Compound; Space group; Functional; Formation enthalpy with spin-orbit coupling [eV per atom]
Bi4MgS7; P4/nmm; ML-r2SCAN+rVV10; -0.5
La2RhPt3Al4; P-4m2; ML-r2SCAN; -1.2
Mg2CdGa3Se7S2; C2/c; ML-r2SCAN+rVV10; -0.8
ThTiN2Te; P2_1/m; ML-r2SCAN; -1.8